## Ca$_2$SiSb$_2$S$_7$ (Pnma, No. 62)
ML-r²SCAN+rVV10 results
modulus of rigidity: 17.8 GPa

## Li$_{11}$CoSi$_4$ (P$\bar{4}$3m, No. 215)
ML-r²SCAN results
modulus of rigidity: 33.9 GPa

## RaZn$_3$Se$_4$ (P3$_1$21, No. 152)
ML-r²SCAN+rVV10 results
modulus of rigidity: 25.1 GPa

## CaRuIn$_4$ (Pmma, No. 51)
ML-r²SCAN results
modulus of rigidity: 34.2 GPa

## Mg$_5$ZnGe$_6$O$_{18}$ (P2/m, No. 10)
ML-r²SCAN results
modulus of rigidity: 75 GPa

## Ru$_2$Ni$_2$GaAs (P2$_1$/m, No. 11)
ML-r²SCAN results
modulus of rigidity: 76 GPa

## Mg$_{23}$BeGe$_4$O$_{32}$ (P2$_1$/c, No. 14)
ML-r²SCAN results
modulus of rigidity: 116 GPa

## SmAsO4 (I41/a)
ML-r²SCAN results
modulus of rigidity: 70 GPa

## Tb$_2$IrPt$_3$Si$_4$ (P$\bar{4}$m2, No. 115)
ML-r²SCAN results
modulus of rigidity: 72 GPa

## Zn$_2$MoN$_3$ (Cm, No. 8)
ML-r²SCAN results
modulus of rigidity: 52 GPa

## CrB32Ir15RuPt15 (Cm)
ML-r²SCAN results
modulus of rigidity: 98 GPa

## La2CuGe3Pd7 (Pca21)
ML-r²SCAN results
modulus of rigidity: 37.4 GPa